Surrogate-model predictions

Fm-3m Pd(100) on Pm-3m PrCd(111) by ML-predicted r²SCAN+rVV10 => ideal work of separation (W_sep) 3.85 J/m²
AgTcO4 (001) with a Pd4S (001) overlayer by ML-predicted r²SCAN+rVV10 (remark: this method failed a lab check: work of separation) => ideal work of separation (W_sep) 1.31 J/m²
PtS (112) with a CrN (100) overlayer by ML-predicted r²SCAN+rVV10 => ideal work of separation (W_sep) 1.34 J/m²
TaB (010) with an YRh2 (110) overlayer by ML-predicted r²SCAN+rVV10 => ideal work of separation (W_sep) 4.95 J/m²
RbSmO2 (0001) with a LaGa2 (0001) overlayer by ML-predicted r²SCAN+rVV10 (remark: this method failed a lab check: work of separation) => ideal work of separation (W_sep) 0.66 J/m²
TaAs (101) with a Pd (100) overlayer by ML-predicted r²SCAN+rVV10 => ideal work of separation (W_sep) 3.87 J/m²
AlNbO4 (001) with a SrHCl (001) overlayer by ML-predicted r²SCAN+rVV10 => ideal work of separation (W_sep) 0.31 J/m²
I4/mmm Pa(101) on Cmcm AgCuS(001) by ML-predicted r²SCAN+rVV10 (remark: this method failed a lab check: work of separation) => ideal work of separation (W_sep) 3.38 J/m²